ML estimates for materials that may not exist (not simulated directly).

When an AlGaP (25% Al)/Al0.9375Ga0.0625As0.0625P0.9375 heterostructure, coherently strained to (001)-oriented Al0.25Ga0.75P is calculated with ML-HSE06 + spin-orbit coupling (remark: this method failed a lab check), the electron barrier from the first layer into the second is -0.43 eV.
When Cd0.1875Zn0.8125O/CdO on ZnO(0001) is calculated with ML-HSE06 + spin-orbit coupling (remark: this method failed a lab check), the hole barrier from the first layer into the second is -0.25 eV.
When a neutral O-site vacancy in monoclinic Y7ErO12 [#15] (at the O-rich extreme) is calculated with ML-DFT-r2SCAN, the formation energy is 7.00 eV.
When cobalt aluminide (110) on top of lithium gallate (010) is calculated with ML-r2SCAN+rVV10 with HSE06 band edges, the electron barrier is 1.30 eV.
We ran ML-r2SCAN+rVV10 on monoclinic In2ZnTeS3 [#15] (remark: without LO-TO splitting) and found that its highest zone-center phonon frequency is 333 cm⁻¹.
When an aluminum antimonide/indium phosphide heterostructure, coherently strained to (001)-oriented In0.6875Ga0.3125As is calculated with ML-HSE06 + spin-orbit coupling (remark: this method failed a lab check), the hole barrier from the first layer into the second is 0.79 eV.
We ran ML-DFT-r2SCAN on Mn2Ni3Ga [Cmmm] and found that its resistivity at 300 K is 11.2 μΩ cm.
We ran ML-HSE06 + spin-orbit coupling on In0.5Ga0.5P/Al0.4375Ga0.5625As on Si0.03125Ge0.96875(110) (remark: this method failed a lab check) and found that its electron barrier from the first layer into the second is 0.18 eV.